# A fitted model's guesses (not calculations)

ML-r2SCAN+rVV10 with HSE06 band edges run on BiScTe3 in R3m, Sc vacancy, in the growth that favours it most (remark: further charges may be stable) finished: formation energy with Fermi level in mid gap = -0.05 eV
ML-r2SCAN with HSE06 band edges run on triclinic BaW3O10 in P-1, #2, O self-interstitial, at the chemical potential limit most favorable to the defect (remark: further charges may be stable) finished: formation energy with Fermi level in mid gap = 2.24 eV
ML-r2SCAN with HSE06 band edges run on Ca3Zn3Te2O12 garnet, interstitial H atom, at the chemical potential limit most favorable to the defect (remark: further charges may be stable) finished: formation energy with Fermi level in mid gap = 0.28 eV
ML-r2SCAN+rVV10 with HSE06 band edges run on tetragonal Zn2CdGeS4 in I-42m, #121, N on the S site, at the chemical potential limit most favorable to the defect (remark: further charges may be stable) finished: formation energy with Fermi level in mid gap = 1.97 eV
ML-r2SCAN with HSE06 band edges run on orthorhombic ordered Cs0.5Na0.5C in Pbcm, #57, vanadium on the Cs site, at the chemical potential limit most favorable to the defect (remark: further charges may be stable) finished: formation energy with Fermi level in mid gap = 3.10 eV
ML-r2SCAN with HSE06 band edges run on monoclinic SrCuSbOSe2 in P2_1/m, #11, interstitial H atom, at the chemical potential limit most favorable to the defect (remark: further charges may be stable) finished: formation energy with Fermi level in mid gap = 1.42 eV
ML-r2SCAN with HSE06 band edges run on AgSbS2 in C2/c, Sb vacancy, in the growth that favours it most (remark: further charges may be stable) finished: formation energy with Fermi level in mid gap = 0.89 eV
ML-r2SCAN with HSE06 band edges run on monoclinic Li3TaO4 in C2/c, #15, O monovacancy, at the chemical potential limit most favorable to the defect (remark: further charges may be stable) finished: formation energy with Fermi level in mid gap = -0.13 eV
ML-r2SCAN+rVV10 with HSE06 band edges run on orthorhombic ordered Mg0.75Cd0.25Se in Pmn2_1, #31, Cd-on-Mg antisite, at the chemical potential limit most favorable to the defect (remark: further charges may be stable) finished: formation energy with Fermi level in mid gap = 0.00 eV
ML-r2SCAN with HSE06 band edges run on grossular (Ca3Al2Si3O12), interstitial K atom, at the chemical potential limit most favorable to the defect (remark: further charges may be stable) finished: formation energy with Fermi level in mid gap = 6.98 eV
an ML model of the study of a defect (r2SCAN, against HSE06's band edges) run on monoclinic Sn2P2S6 in C2/m, #12, Ba on the P site (remark: further charges may be stable) finished: defect's formation energy in mid-gap, under the growth that favours it = 2.48 eV
ML-r2SCAN with HSE06 band edges run on orthorhombic CoSbP in Pbca, #61, P monovacancy, at the chemical potential limit most favorable to the defect (remark: further charges may be stable) finished: formation energy with Fermi level in mid gap = 1.88 eV
ML-r2SCAN with HSE06 band edges run on β-Li3BN2, N-on-B antisite, at the chemical potential limit most favorable to the defect (remark: further charges may be stable) finished: formation energy with Fermi level in mid gap = 2.07 eV
ML-r2SCAN with HSE06 band edges run on RbCu2VS4 in Ama2, Mo on V's site, in the growth that favours it most (remark: further charges may be stable) finished: formation energy with Fermi level in mid gap = 0.16 eV
ML-r2SCAN with HSE06 band edges run on rhombohedral Ba3SrZn2W2O12 in R3m, #160, La on the Sr site, at the chemical potential limit most favorable to the defect (remark: further charges may be stable) finished: formation energy with Fermi level in mid gap = -0.79 eV
ML-r2SCAN with HSE06 band edges run on tetragonal ordered Hf0.5Zr0.5O2 in P-4m2, #115, C on the O site, at the chemical potential limit most favorable to the defect (remark: further charges may be stable) finished: formation energy with Fermi level in mid gap = 2.83 eV
an ML model of the study of a defect (r2SCAN, against HSE06's band edges) run on orthorhombic CaGa2O4 in Pnma, #62, F on the O site (remark: further charges may be stable) finished: defect's formation energy in mid-gap, under the growth that favours it = -0.16 eV
ML-r2SCAN with HSE06 band edges run on trigonal ordered Mg0.5Zn0.5O in P3m1, #156, interstitial H atom, at the chemical potential limit most favorable to the defect (remark: further charges may be stable) finished: formation energy with Fermi level in mid gap = 0.74 eV
ML-r2SCAN with HSE06 band edges run on orthorhombic CaTi2O5 in Pbam, #55, Ti-on-Ca antisite, at the chemical potential limit most favorable to the defect (remark: further charges may be stable) finished: formation energy with Fermi level in mid gap = -2.11 eV
ML-r2SCAN with HSE06 band edges run on hexagonal LiBaAs in P-6m2, #187, As monovacancy, at the chemical potential limit most favorable to the defect (remark: further charges may be stable) finished: formation energy with Fermi level in mid gap = 0.17 eV
ML-r2SCAN with HSE06 band edges run on MgTi2O5 in Cmcm, Al on Ti's site, in the growth that favours it most (remark: further charges may be stable) finished: formation energy with Fermi level in mid gap = 0.89 eV
ML-r2SCAN+rVV10 with HSE06 band edges run on monoclinic ordered Mg0.5Zn0.5Se in Cm, #8, Pt on the Mg site, at the chemical potential limit most favorable to the defect (remark: further charges may be stable) finished: formation energy with Fermi level in mid gap = 2.04 eV
ML-r2SCAN with HSE06 band edges run on CaFe2O4-type SrY2O4, Al on the O site, at the chemical potential limit most favorable to the defect (remark: further charges may be stable) finished: formation energy with Fermi level in mid gap = 2.81 eV
an ML model of the study of a defect (r2SCAN, against HSE06's band edges) run on tetragonal MgAl2GeN4 in I-42m, #121, interstitial Fe atom (remark: further charges may be stable) finished: defect's formation energy in mid-gap, under the growth that favours it = 5.34 eV